Properties predicted by machine learning for possibly hypothetical materials (not simulated directly)

We ran ML-r2SCAN with HSE06 band edges on Mo2N on AlGaAs2(110) (remark: this method failed a lab check) and found that its electron barrier height is 0.83 eV.